Task: estimate the ML-r2SCAN meta-GGA result for CsBe2I5(0001) in P31m.
Answer: ionization energy 5.82 eV